# Approximate values from a learned model for materials that may not exist

With ML-r2SCAN+rVV10, we obtain for the (100) surface of BaO in Fm-3m a surface energy of 0.5 J/m2.
Calculations on CdGa$_6$SiAs$_8$(112) in Imm2 with ML-r²SCAN yield a surface energy of 0.7 J/m2.
With ML-r2SCAN+rVV10, we obtain for Rb$_3$GeS$_3$(010) in C2/c a surface energy of 0.4 J/m2.
Calculations on the (111) surface of YSi3Se6 in Fd-3m with ML-r2SCAN+rVV10 yield a surface energy of 0.3 J/m2.